Estimated by a model fitted to DFT

Q: What does ML-HSE06 give for the tantalum–vacancy complex (Ta_Ga–Va_As) in zinc blende gallium(III) arsenide [F-43m]?
A: The association energy (Ta_Ga^{1+} + Va_As^{1-} → (Ta_Ga–Va_As)^{0}, > 0 is attractive) is 1.18 eV.

Q: What does ML-HSE06 give for the fluorine–iron complex (F_Se–Fe_i) in zinc blende ZnSe [F-43m] (remark: shallow levels aren't counted)?
A: The (0/1−) thermodynamic transition level above the valence band edge is 2.23 eV.

Q: What does estimated r²SCAN give for Co migration by the interstitial mechanism in SnO2 [P42/mnm] (rutile, charge +1)?
A: The migration barrier is 0.51 eV.

Q: What does ML-estimated HSE06 give for the aluminum–phosphorus complex (Al_Zr–P_Hf) in monoclinic HZO [Pc] (compositionally ordered alloy)?
A: The association energy (neutral pair from neutral constituents, > 0 is attractive) is 4.08 eV.

Q: What does surrogate r²SCAN give for chlorine interstitial migration in bulk 2H-molybdenum(IV) sulfide [P63/mmc] (charge state +1)?
A: The migration barrier is 0.75 eV.

Q: What does estimated HSE06 give for the boron–carbon complex (B_Si–C_i) in alpha-quartz silicon dioxide [P3221]?
A: The association energy (B_Si^{1-} + C_i^{0} → (B_Si–C_i)^{1-}, > 0 is attractive) is 1.03 eV.

Q: What does ML-predicted HSE06 give for In on Zn's site next to interstitial Ni in wurtzite ZnO [P63mc] (remark: shallow levels aren't counted)?
A: The (2+/1+) thermodynamic transition level below the conduction band edge is 0.88 eV.

Task: estimate the ML-estimated HSE06 result for Cd on Zr's site next to N on O's site in monoclinic ZrO2 [P21/c].
Answer: association energy (neutral pair from neutral constituents, > 0 is attractive) 3.17 eV

Task: estimate the ML-estimated HSE06 result for the lithium–oxygen complex (Li_i–O_i) in monoclinic gallia.
Answer: association energy (Fermi level in the middle of the gap, > 0 is attractive) 0.31 eV

Task: estimate the ML-estimated HSE06 result for the silicon–zirconium complex (Si_S–Zr_W) in tungstenite (tungsten disulphide) [P63/mmc] (remark: shallow levels aren't counted).
Answer: (0/1−) thermodynamic transition level above the valence band edge 0.41 eV

Task: estimate the ML-estimated HSE06 result for the tellurium–lithium complex (Te_O–Li_i) in α-stannous oxide [P4/nmm].
Answer: association energy (Te_O^{0} + Li_i^{1+} → (Te_O–Li_i)^{1+}, > 0 is attractive) 0.25 eV

Q: What does surrogate HSE06 give for the carbon–titanium complex (C_Ga–Ti_Ga) in wurtzite gallium(III) nitride?
A: The association energy (neutral pair from neutral constituents, > 0 is attractive) is 0.64 eV.

Q: What does surrogate HSE06 give for the lithium–nitrogen complex (Li_Ga–N_P) in zinc blende gallium(III) phosphide [F-43m] (remark: shallow levels aren't counted)?
A: The (1−/2−) thermodynamic transition level above the valence band edge is 0.57 eV.

Task: estimate the estimated HSE06 result for the zinc–fluorine complex (Zn_Ge–F_i) in α-quartz germanium oxide.
Answer: association energy (Fermi level in the middle of the gap, > 0 is attractive) 0.09 eV

Q: What does ML-estimated HSE06 give for the tungsten–tungsten complex (W_Hf–W_Hf) in baddeleyite-type hafnium dioxide?
A: The association energy (W_Hf^{1-} + W_Hf^{1-} + e⁻ → (W_Hf–W_Hf)^{3-}, > 0 is attractive) is 0.33 eV.

Task: estimate the ML-HSE06 result for the arsenic–tin complex (As_O–Sn_Al) in alpha-aluminium oxide.
Answer: association energy (As_O^{1-} + Sn_Al^{1+} → (As_O–Sn_Al)^{0}, > 0 is attractive) 1.41 eV

Q: What does ML-estimated HSE06 give for the barium–beryllium complex (Ba_Cu–Be_Cu) in cuprite dicopper oxide?
A: The association energy (Ba_Cu^{1+} + Be_Cu^{1+} → (Ba_Cu–Be_Cu)^{2+}, > 0 is attractive) is 0.06 eV.

Task: estimate the ML-predicted r²SCAN result for Ga migration by the interstitial mechanism in In2O3 [Ia-3] (bixbyite, charge +3).
Answer: migration barrier 1.03 eV

Q: What does estimated HSE06 give for the oxygen–zirconium complex (O_N–Zr_Al) in wurtzite aluminum nitride?
A: The association energy (O_N^{1+} + Zr_Al^{0} → (O_N–Zr_Al)^{1+}, > 0 is attractive) is 0.37 eV.

Task: estimate the surrogate HSE06 result for Pd on Si's site next to interstitial Li in diamond cubic Si [Fd-3m].
Answer: association energy (Fermi level in the middle of the gap, > 0 is attractive) 0.4 eV

Q: What does estimated HSE06 give for the indium–lanthanum complex (In_Y–La_Y) in bixbyite yttrium(III) oxide (remark: shallow levels aren't counted)?
A: The (1+/0) thermodynamic transition level above the valence band edge is 0.44 eV.

Task: estimate the ML-HSE06 result for the nitrogen–chromium complex (N_O–Cr_i) in C-type scandium(III) oxide (remark: shallow levels aren't counted).
Answer: (2+/1+) thermodynamic transition level above the valence band edge 2.2 eV

Q: What does ML-r²SCAN give for vacancy-assisted diffusion of substitutional lanthanum on magnesium sites in rock salt magnesia [Fm-3m] (charge state -1)?
A: The migration barrier is 3.11 eV.

Task: estimate the ML-predicted HSE06 result for the magnesium–zirconium complex (Mg_Si–Zr_Si) in β-silicon nitride.
Answer: association energy (Mg_Si^{1-} + Zr_Si^{0} → (Mg_Si–Zr_Si)^{1-}, > 0 is attractive) 0.17 eV

Task: estimate the ML-r²SCAN result for vacancy-assisted diffusion of substitutional phosphorus on gallium sites in zinc blende gallium antimonide [F-43m] (charge state -1).
Answer: migration barrier 1.99 eV

Q: What does surrogate HSE06 give for the sodium–fluorine complex (Na_B–F_i) in c-boron nitride?
A: The association energy (neutral pair from neutral constituents, > 0 is attractive) is 2.81 eV.

Task: estimate the surrogate HSE06 result for the beryllium–carbon complex (Be_W–C_i) in 2H-tungsten diselenide [P63/mmc] (remark: shallow levels aren't counted).
Answer: (0/1−) thermodynamic transition level below the conduction band edge 0.78 eV

Task: estimate the ML-predicted r²SCAN result for vacancy-assisted diffusion of substitutional boron on cadmium sites in zinc blende cadmium telluride [F-43m] (charge state -1).
Answer: migration barrier 1.99 eV

Task: estimate the ML-HSE06 result for manganese interstitial migration in zinc blende ZnTe [F-43m] (charge state 0).
Answer: migration barrier 0.47 eV

Task: estimate the ML-HSE06 result for the sulfur–chromium complex (S_C–Cr_i) in 4H-silicon carbide.
Answer: association energy (S_C^{2+} + Cr_i^{0} → (S_C–Cr_i)^{2+}, > 0 is attractive) 0.27 eV

Q: What does ML-predicted HSE06 give for the scandium–vacancy complex (Sc_Si–Va_Si) in zinc blende SiGe (compositionally ordered alloy) (remark: shallow levels aren't counted)?
A: The (0/1−) thermodynamic transition level above the valence band edge is 0.36 eV.

Q: What does surrogate HSE06 give for ruthenium interstitial migration in garnet Y3Al5O12 [Ia-3d] (charge state +4)?
A: The migration barrier is 1.51 eV.